Surrogate-model predictions

According to ML-estimated r²SCAN+rVV10, Pd4S(001) grown on MoSi2(001) has a work of separation of 4.46 J/m².
According to ML-estimated r²SCAN+rVV10, Pm-3m ScPd3(100) on Ibam V6Si5(010) has a work of separation of 3.87 J/m².
According to ML-estimated r²SCAN+rVV10, P-62m Pt2Ge(10-11) on I4/mmm Ba2ZrS4(001) (remark: this method failed a lab check: work of separation) has a work of separation of 1.1 J/m².
According to ML-estimated r²SCAN+rVV10, LaRh2(110) grown on ZrTe3(10-1) has a work of separation of 2.28 J/m².
According to ML-estimated r²SCAN+rVV10, Cc Cu2SnS3(010) on Fm-3m BaF2(110) has a work of separation of 0.56 J/m².
According to ML-estimated r²SCAN+rVV10, Pm-3m ThTe(111) on P63/mmc MoS2(0001) (remark: this method failed a lab check: work of separation) has a work of separation of 1.65 J/m².
According to ML-estimated r²SCAN+rVV10, PdSi(011) grown on LaPd3(100) has a work of separation of 3.49 J/m².
At the ML-estimated r²SCAN+rVV10 level, Sn(100) on LaAlO3(11−20) (rhombohedral perovskite structure) (remark: this method failed a lab check: a work of adhesion's change between two substrates) shows a work of separation of 0.67 J/m².